# Predictions of a model fitted to DFT

| formula | method | remark | valence band offset ΔE_v (positive if lower in the second layer) [eV] |
|---|---|---|---|
| In0.4375Ga0.5625As/In0.4375Al0.4375Ga0.125As on InP(001) | ML-HSE06 + spin-orbit coupling | this method failed a lab check | 0.24 |
| Hg0.6875Zn0.3125S0.1875Se0.8125/HgTe heterojunction, pseudomorphic on In0.6875Al0.3125As(110) | ML-HSE06 + spin-orbit coupling | this method failed a lab check | -1.13 |
| Al0.125In0.875P/Zn0.8125Mg0.1875S0.1875Se0.8125 heterojunction, pseudomorphic on GaAs(110) | ML-HSE06 + spin-orbit coupling | this method failed a lab check | 0.84 |
| Cd0.75Zn0.25Se/In0.8125Al0.1875As0.6875P0.3125 heterojunction, pseudomorphic on GaAs0.1875Sb0.8125(001) | ML-HSE06 + spin-orbit coupling | this method failed a lab check | -0.63 |
| In0.8125Al0.1875As/In0.4375Ga0.5625As on InP(001) | ML-HSE06 + spin-orbit coupling | this method failed a lab check | -0.04 |
| CdTe/Hg0.5Mg0.5Se0.4375Te0.5625 heterojunction, pseudomorphic on ZnTe(001) | ML-HSE06 + spin-orbit coupling | this method failed a lab check | 0.41 |
| In0.25Al0.625Ga0.125Sb/GaSb on Al0.875Ga0.125Sb(110) | ML-HSE06 + spin-orbit coupling | this method failed a lab check | -0.22 |
| GaAs0.25P0.75/In0.0625Al0.9375As0.3125P0.6875 on Al0.25Ga0.75P(001) | ML-HSE06 + spin-orbit coupling | this method failed a lab check | 0.45 |